Machine-learning estimates, not calculations

{"compound": "baddeleyite (ZrO2)", "system": "S_{O}–Ti_{Zr} center", "method": "ML-estimated HSE06", "association energy (S_{O}²⁺ + Ti_{Zr}⁰ -> (S_{O}-Ti_{Zr})²⁺, > 0 is attractive) [eV]": 0.79}
{"compound": "Si", "system": "B_{Si}–Ga_{Si} center", "method": "surrogate HSE06", "association energy (B_{Si}⁻ + Ga_{Si}⁻ + h⁺ -> (B_{Si}-Ga_{Si})⁻, > 0 is attractive) [eV]": -0.02}
{"compound": "ZnO", "system": "Hf_{Zn}–Si_{Zn} center", "method": "surrogate HSE06", "association energy (Hf_{Zn}²⁺ + Si_{Zn}²⁺ + e⁻ -> (Hf_{Zn}-Si_{Zn})³⁺, > 0 is attractive) [eV]": -1.28}
{"compound": "m-HfO2", "system": "C_{i}–Li_{i} center", "method": "ML-estimated HSE06", "association energy (C_{i}³⁻ + Li_{i}⁺ -> (C_{i}-Li_{i})²⁻, > 0 is attractive) [eV]": 1.52}
{"compound": "ZnSe", "system": "Ba_{Zn}–Fe_{Zn} center", "method": "ML-HSE06", "association energy (EF at the VBM, > 0 is attractive) [eV]": 0.18}
{"compound": "wurtzite AlN", "space_group": "P63mc", "system": "Cl on N's site next to Si on N's site", "method": "ML-estimated HSE06", "association energy (Cl_{N}²⁺ + Si_{N}⁰ -> (Cl_{N}-Si_{N})²⁺, > 0 is attractive) [eV]": 0.22}
{"compound": "AlAs", "system": "Cl_{As}–Mg_{Al} center", "method": "surrogate HSE06", "association energy (Cl_{As}²⁺ + Mg_{Al}⁻ -> (Cl_{As}-Mg_{Al})⁺, > 0 is attractive) [eV]": 1.37}
{"compound": "4H-SiC", "system": "Ga_{Si}–Ge_{C} center", "method": "estimated HSE06", "association energy (Ga_{Si}⁻ + Ge_{C}⁰ -> (Ga_{Si}-Ge_{C})⁻, > 0 is attractive) [eV]": -0.2}
{"compound": "monoclinic InGaZnO4", "space_group": "P2/m", "system": "Mg_{Zn}–Sr_{Ga} center, alloy in an ordered configuration", "method": "estimated HSE06", "association energy (neutral pair from neutral constituents, > 0 is attractive) [eV]": 0.02}
{"compound": "bromellite (BeO)", "system": "Se_{O}–H_{i} center", "method": "ML-HSE06", "association energy (EF at the VBM, > 0 is attractive) [eV]": -1.1}
{"compound": "bixbyite Y2O3", "system": "Mo_{Y}–Zr_{Y} center", "method": "surrogate HSE06", "association energy (Mo_{Y}⁺ + Zr_{Y}⁺ -> (Mo_{Y}-Zr_{Y})²⁺, > 0 is attractive) [eV]": -0.05}
{"compound": "fluorite CaF2", "system": "Na_{Ca}–Mn_{i} center", "method": "surrogate HSE06", "association energy (EF at the CBM, > 0 is attractive) [eV]": -0.27}
{"compound": "beta-Si3N4", "system": "Nb_{Si}–Zr_{Si} center", "method": "ML-HSE06", "association energy (EF at midgap, > 0 is attractive) [eV]": 0.22}
{"compound": "A-type La2O3", "system": "Li_{La}–Sr_{La} center", "method": "ML-HSE06", "association energy (Li_{La}⁰ + Sr_{La}⁻ -> (Li_{La}-Sr_{La})⁻, > 0 is attractive) [eV]": 0.44}
{"compound": "2H-WSe2", "system": "Al_{W}–B_{W} center", "method": "ML-estimated HSE06", "association energy (Al_{W}⁻ + B_{W}⁻ -> (Al_{W}-B_{W})²⁻, > 0 is attractive) [eV]": 0.14}
{"compound": "tetragonal SnO", "system": "Fe_{Sn}–v_{Sn} center", "method": "surrogate HSE06", "association energy (Fe_{Sn}⁺ + v_{Sn}²⁻ -> (Fe_{Sn}-v_{Sn})⁻, > 0 is attractive) [eV]": 0.6}
{"compound": "wurtzite GaN", "space_group": "P63mc", "system": "interstitial C next to interstitial Li", "method": "surrogate HSE06", "association energy (C_{i}²⁺ + Li_{i}⁺ -> (C_{i}-Li_{i})³⁺, > 0 is attractive) [eV]": -0.61}
{"compound": "rutile SnO2", "space_group": "P4_2/mnm", "system": "Ge_{Sn}–H_{i} center", "method": "estimated HSE06", "association energy (Ge_{Sn}⁰ + H_{i}⁺ -> (Ge_{Sn}-H_{i})⁺, > 0 is attractive) [eV]": 0.21}
{"compound": "CdTe", "system": "Cd_{Te}–Y_{Cd} center", "method": "ML-estimated HSE06", "association energy (Cd_{Te}²⁺ + Y_{Cd}⁺ -> (Cd_{Te}-Y_{Cd})³⁺, > 0 is attractive) [eV]": -0.5}
{"compound": "Ge", "system": "C_{i}–Li_{i} center", "method": "estimated HSE06", "association energy (EF at midgap, > 0 is attractive) [eV]": 0.66}
{"compound": "β-Ga2O3", "system": "Ba_{Ga}–Na_{Ga} center", "method": "ML-HSE06", "association energy (Ba_{Ga}⁻ + Na_{Ga}²⁻ -> (Ba_{Ga}-Na_{Ga})³⁻, > 0 is attractive) [eV]": -0.3}
{"compound": "monoclinic HfZrO4", "space_group": "Pc", "system": "La_{Hf}–Co_{i} center, alloy in an ordered configuration", "method": "surrogate HSE06", "association energy (La_{Hf}⁻ + Co_{i}⁺ -> (La_{Hf}-Co_{i})⁰, > 0 is attractive) [eV]": 0.39}
{"compound": "HfSiO4", "space_group": "I41/amd", "system": "Ga on Si's site next to Mg on Si's site", "method": "ML-estimated HSE06", "association energy (Ga_{Si}⁻ + Mg_{Si}⁰ -> (Ga_{Si}-Mg_{Si})⁻, > 0 is attractive) [eV]": 0.42}
{"compound": "corundum (Al2O3)", "system": "Li_{Al}–Sc_{Al} center", "method": "estimated HSE06", "association energy (EF at the VBM, > 0 is attractive) [eV]": 0.06}